A fitted model's guesses for real and hypothetical materials (not calculations).

[ML-DFT-r2SCAN] orthorhombic In2AgZn3 [Fmmm, orthorhombic]: reflectance (λ = 450 nm) = 81.1 %